About these data: all values are estimated by a machine-learned model of the named method and are neither calculated nor measured. Some random noise has been added.

Here the overall cluster binding energy (all species neutral, positive when more stable than the fully separated parts) for a complex of one vacancy and one Zn and three Be on adjoining lattice sites in elemental silicon-I is given by estimated HSE06 hybrid DFT as 6.0 eV.
For the binding energy (positive if they attract) (between neutral defects) for a tin–tantalum defect pair (SnSi–TaSi) in Si, the estimated HSE06 hybrid DFT value is 0.4 eV.
For the cumulative binding energy for a monovacancy with two S and one Zn substituted in its first shell in diamond cubic Si (Fd-3m) (remark: all defects neutral), the estimated HSE06 hybrid DFT value is 7.02 eV.
As for bismuth on the silicon site neighboring hydrogen on the germanium site in zinc-blende Si0.5Ge0.5 (#216, an ordered alloy), the binding energy Eb for neutral defects (energy released on pairing) with estimated HSE06 hybrid DFT comes out at 2.1 eV.
For interstitial Cr next to interstitial Na in zinc-blende SiGe (F-43m, an ordered alloy), we find the estimated HSE06 hybrid DFT binding energy (positive if they attract) (between neutral defects) to be 0.8 eV.
Estimated HSE06 hybrid DFT E_bind (neutral pair from neutral constituents, energy released on pairing) for a tungsten–lithium defect pair (W(i)–Li(i)) in diamond cubic Si (#227): 0.7 eV.
The value we adopt for the estimated HSE06 hybrid DFT complex binding energy (positive if bound) for neutral pair from neutral constituents of the Pt_i–Sn_Ge center in zinc-blende SiGe (an ordered alloy) is about 0.67 eV.
Property: incremental interstitial binding energy; system: a vacancy with three In on neighbouring lattice sites in diamond-cubic germanium (Fd-3m, no. 227) with vanadium at an interstitial site attached (remark: all defects neutral); estimated HSE06 hybrid DFT value: 1.7 eV.
Using estimated HSE06 hybrid DFT, we find that the complex binding energy (neutral defects, isolated defects minus complex) for an Au-on-Si substitution adjacent to the Mn interstitial in zincblende SiGe (atomically ordered alloy) is about 1.7 eV.
In the estimated HSE06 hybrid DFT description of an O–S defect pair (O_Si–S_Si) in diamond cubic Si (Fd-3m), the binding energy Eb (> 0 is attractive) for neutral defects is 1.9 eV.
When Sb at the Ge position neighboring Na at the Si position (SbGe–NaSi) in zinc-blende GeSi (ordered arrangement of the alloy atoms) is treated with estimated HSE06 hybrid DFT, the pairing energy for neutral pair from neutral constituents (isolated defects minus complex) is 1.9 eV.
When the N_i–As_Ge pair in diamond-cubic Ge (No. 227) is treated with estimated HSE06 hybrid DFT, the pairing energy for neutral pair from neutral constituents (positive if bound) is 1.05 eV.
